formula  space group  system  method  remark  result
Li2BeSiO4  C2221  (310) surface, from the bulk band edges  ML-hybrid DFT (HSE06)  -  ionization potential 8.09 eV
Fe(100)/ML TiS3  -  -  ML-r²SCAN+rVV10 with HSE06 band edges  this method failed a lab check  Schottky barrier Φn 0.16 eV